Learned estimates of DFT results for known or invented materials (not first-principles results).

Calculations on TlUCl5 (C2/c) with ML-r2SCAN+U shifted to the HSE06 gap yield an efficiency of an ideal solar cell 0.5 μm thick by direct absorption of 1 %. With ML-r2SCAN shifted to the HSE06 gap, we obtain for ordered Mg0.5Cd0.5Y2Se4 (R3m, No. 160) an efficiency of an ideal solar cell 0.5 μm thick by direct absorption of 12 %. Calculations on C10H24Al2I6P2 (P-1, No. 2) with ML-r2SCAN+rVV10 shifted to the HSE06 gap yield an efficiency of an ideal solar cell 0.5 μm thick by direct absorption of 0 %. Calculations on Rh2TaScAs2 (Pmn2_1, No. 31) with ML-r2SCAN shifted to the HSE06 gap yield an efficiency of an ideal solar cell 0.5 μm thick by direct absorption of 20 %.